Rough figures, taken from calculations and perturbed at random

compound; space group; system; functional; remark; result
c-Si; -; N_Si-Se_Si complex; approximate HSE06; -; ε(+1/0) referenced to the valence band edge 0.75 eV
monoclinic HfO2; -; nearest-neighbour configuration of one Si atom in place of a host Hf atom and one Nb atom in place of a host Hf atom; approximate HSE06; -; binding energy with the Fermi level at mid-gap 0.53 eV
quartz-type GeO2; -; aluminum atom occupying a germanium site paired with a vacancy on the oxygen site; approximate HSE06; -; binding energy of the pair in charge state +1 1.81 eV
GaAs; F-43m; Pd in interstitial configuration, q = 0, zinc-blende; approximate HSE06; -; hopping barrier for long-range diffusion (in all three dimensions) 0.1 eV
α-quartz SiO2; -; H_i defect in the first coordination shell of S on the O sublattice; approximate HSE06; the host may rearrange around S_O–H_i(+2); transition level above valence band (+2/+1) 0.66 eV
Hf0.5Zr0.5O2 in hafnia's polar orthorhombic form, with Hf and Zr in alternate (001) planes; -; Sc on the Hf sublattice in the first coordination shell of the Sr_Hf substitutional defect; approximate HSE06; -; binding energy (positive if they attract) (Fermi level at the conduction band's bottom) -0.25 eV
4H-SiC; P63mc; nearest-neighbor pair of N on the C site and a Mg_Si substitution; approximate HSE06; -; charge-conserving binding energy for Mg_Si(-2) + N_C(+1) → Mg_Si–N_C(-1) 1.9 eV
wurtzite GaN; -; Be_Ga-F_i pair; approximate HSE06; "Be_Ga–F_i(+1) can rearrange into a lower defect; Be_Ga–F_i can rearrange into a lower defect; F_i can rearrange into a lower defect"; fixed-charge binding energy for Be_Ga(0) + F_i(+1) → Be_Ga–F_i(+1) 1.57 eV